Surrogate-model predictions for possibly hypothetical materials

[ML-r2SCAN+rVV10] Pbcn CaNb2O6(100) on F-43m AlSb(110) (remark: this method failed a lab check): ideal work of separation (W_sep) = 0.69 J m-2
[ML-r2SCAN+rVV10] chromium tribromide (0001) [R-3] grown on KErTe2(0001) [R-3m] (remark: this method failed a lab check): ideal work of separation (W_sep) = 0.36 J m-2
[ML-r2SCAN+rVV10] I41/amd Mo2N(001) on C2/c SrGeO3(100), fit 3 (remark: this method failed a lab check): ideal work of separation (W_sep) = 1.01 J m-2
[ML-r2SCAN+rVV10] copper dialuminide (101) [I4/mcm] grown on gold(111) [Fm-3m] (remark: this method failed a lab check): ideal work of separation (W_sep) = 2.67 J m-2
[ML-r2SCAN+rVV10] I-42d CdSnP2(101) on P-3m1 BaMg2Sb2(0001) (remark: this method failed a lab check): ideal work of separation (W_sep) = 0.80 J m-2
[ML-r2SCAN+rVV10] I4/mcm Ir3Si(101) on C2/c CaGa4O7(100) (remark: this method failed a lab check): ideal work of separation (W_sep) = 2.19 J m-2
[ML-r2SCAN+rVV10] titanium nitride (100) [Fm-3m] grown on zirconia(100) [Pca2_1] (remark: this method failed a lab check): ideal work of separation (W_sep) = 1.97 J m-2
[ML-r2SCAN+rVV10] titanium dioxide (101) [I4_1/amd] grown on AlGaN2(010) [Pmc2_1] [wurtzite (10-10)] (remark: this method failed a lab check): ideal work of separation (W_sep) = 1.25 J m-2
[ML-r2SCAN+rVV10] AuZn(110) [Pm-3m] grown on ruthenium(10-11) [P6_3/mmc] (remark: this method failed a lab check): ideal work of separation (W_sep) = 3.83 J m-2
[ML-r2SCAN+rVV10] BaPd(010) [Cmcm] grown on gallium antimonide (110) [F-43m] (remark: this method failed a lab check): ideal work of separation (W_sep) = 1.01 J m-2
[ML-r2SCAN+rVV10] barium fluoride (111) [Fm-3m] grown on aluminum phosphide (111)A [F-43m] (remark: this method failed a lab check): ideal work of separation (W_sep) = 1.23 J m-2
[ML-r2SCAN+rVV10] manganese(II) fluoride (110) [P4_2/mnm] grown on Cu2CdSiTe4(001) [I-42m] (remark: this method failed a lab check): ideal work of separation (W_sep) = 0.39 J m-2
[ML-r2SCAN+rVV10] germanium selenide (100) [Pnma] grown on tantalum pentoxide (110) [C2/c] (remark: this method failed a lab check): ideal work of separation (W_sep) = 0.60 J m-2
[ML-r2SCAN+rVV10] thorium dioxide (110) [Fm-3m] grown on calcium sulfide (100) [Fm-3m] (remark: this method failed a lab check): ideal work of separation (W_sep) = 0.89 J m-2
[ML-r2SCAN+rVV10] P4/nmm WO3(001) on P-4m2 CdZnTe2(112) [zincblende (110)] (remark: this method failed a lab check): ideal work of separation (W_sep) = 0.31 J m-2
[ML-r2SCAN+rVV10] Im-3m Mo(111) on P63/mmc BaAgSb(10-10) (remark: this method failed a lab check): ideal work of separation (W_sep) = 1.97 J m-2
[ML-r2SCAN+rVV10] C2/c Li3TaO4(001) on F-43m GaAs(110), fit 2 (remark: this method failed a lab check): ideal work of separation (W_sep) = 0.47 J m-2
[ML-r2SCAN+rVV10] Pt3Ge2(001) [Pnma] grown on cadmium telluride (100) [F-43m] (remark: this method failed a lab check): ideal work of separation (W_sep) = 1.02 J m-2
[ML-r2SCAN+rVV10] scandium(III) telluride (001) [Fddd] grown on copper aluminum disulfide (101) [I-42d] (remark: this method failed a lab check): ideal work of separation (W_sep) = 0.65 J m-2
[ML-r2SCAN+rVV10] cadmium fluoride (110) [Fm-3m] grown on LuMg(100) [Pm-3m] (remark: this method failed a lab check): ideal work of separation (W_sep) = 4.27 J m-2
[ML-r2SCAN+rVV10] copper germanide (001) [Pmmn] grown on ditantalum boride (001) [I4/mcm] (remark: this method failed a lab check): ideal work of separation (W_sep) = 3.97 J m-2
[ML-r2SCAN+rVV10] Fm-3m SrF2(110) on P21/c Mg3P2O8(011) (remark: this method failed a lab check): ideal work of separation (W_sep) = 0.71 J m-2
[ML-r2SCAN+rVV10] strontium carbonate (001) [Pnma] grown on CdZnTe2(112) [P-4m2] [zincblende (110)] (remark: this method failed a lab check): ideal work of separation (W_sep) = 0.32 J m-2
[ML-r2SCAN+rVV10] Pnma GeS(100) on P21/m Bi2In4S9(001) (remark: this method failed a lab check): ideal work of separation (W_sep) = 0.41 J m-2